| Compound | Space group | Method | Band strength A of the most intense IR absorption [km/mol] |
|---|---|---|---|
| arsenic monoselenide | No. 14 | ML-r2SCAN+rVV10 and r2SCAN | 43 |
| potassium hexaiodoplatinate(IV) | No. 225 | ML-r2SCAN+rVV10 and r2SCAN | 177 |
| CsBiSe2 | R-3m | ML-r2SCAN+rVV10 and r2SCAN | 778 |
| ScYTe3 | Immm | ML-r2SCAN+rVV10 and r2SCAN | 692 |
| CrGaO3 | No. 15 | ML-r2SCAN+U and HSE06 | 680 |
| RbNd2CuS4 | Cmcm | ML-r2SCAN+rVV10 and r2SCAN | 1012 |
| CaGaTeO6 | P-31c | ML-PBEsol+U | 1660 |
| Co3Cr4P6S24 | No. 2 | ML-r2SCAN+U and HSE06 | 1866 |
| Br4FeSe | No. 139 | ML-r2SCAN+rVV10 and HSE06 | 546 |
| Cr3Hg2InSe8 | No. 166 | ML-r2SCAN and HSE06 | 989 |
| FGa3Hf3Li4O12 | No. 218 | ML-r2SCAN meta-GGA | 4687 |
| Cr3Mn2ScSe8 | No. 166 | ML-r2SCAN and HSE06 | 1150 |